Ba8RhPt2Al in P2/m by ML-r2SCAN -> DOS at E_F 0.570 per eV per atom
Be1 Mn1 Pd1 in No. 123 by ML-r2SCAN -> DOS at E_F 0.305 per eV per atom
Co1 Ge1 O6 Sr2 in No. 139 by ML-r2SCAN+U -> DOS at E_F 0.134 per eV per atom
Ag2 Eu1 O4 Sr1 in No. 47 by ML-r2SCAN -> DOS at E_F 0.303 per eV per atom
Ag1 Ba2 La3 Sn4 in No. 3 by ML-r2SCAN -> DOS at E_F 0.285 per eV per atom
B7 Ba18 Bi2 N8 Pt7 in No. 11 by ML-r2SCAN+rVV10 -> DOS at E_F 0.173 per eV per atom
Ag2 Ba1 Cu9 in No. 166 by ML-r2SCAN -> DOS at E_F 0.329 per eV per atom
Si2ZrCo3 in P63/mmc by ML-r2SCAN -> DOS at E_F 0.471 per eV per atom
Co1 Cu1 Ge3 Sr1 in No. 11 by ML-r2SCAN -> DOS at E_F 0.378 per eV per atom
Cu1 Ga2 Ni2 in No. 164 by ML-r2SCAN -> DOS at E_F 0.414 per eV per atom
MnTi3N4 in P4/mmm by ML-r2SCAN -> DOS at E_F 0.356 per eV per atom
Au3 Eu2 Sn5 in No. 36 by ML-r2SCAN -> DOS at E_F 0.357 per eV per atom
Dy3Hf8MgTa8C8 in P4/mmm by ML-r2SCAN -> DOS at E_F 0.563 per eV per atom
Sr5Ge2Bi in P-62c by ML-r2SCAN+rVV10 -> DOS at E_F 0.0594 per eV per atom
Al4 Ca2 Rh1 Si2 in No. 139 by ML-r2SCAN -> DOS at E_F 0.241 per eV per atom
Ca2 La2 Te3 in No. 1 by ML-r2SCAN -> DOS at E_F 0.441 per eV per atom
Au6 Ca1 Si5 in No. 65 by ML-r2SCAN -> DOS at E_F 0.314 per eV per atom
Ir3 Mo1 Nb12 in No. 123 by ML-r2SCAN -> DOS at E_F 0.642 per eV per atom
BaLa3Ti2 in Pmc21 by ML-r2SCAN -> DOS at E_F 1.08 per eV per atom
Ag2 Ba1 Ga1 in No. 166 by ML-r2SCAN -> DOS at E_F 0.528 per eV per atom
Ta2Co3Au2 in R-3m by ML-r2SCAN -> DOS at E_F 0.465 per eV per atom
F3 Ir2 O2 in No. 15 by ML-r2SCAN -> DOS at E_F 0.342 per eV per atom
Au9Sn2Bi in P4/mmm by ML-r2SCAN -> DOS at E_F 0.348 per eV per atom
B1 Ga1 Ni3 in No. 12 by ML-r2SCAN -> DOS at E_F 0.423 per eV per atom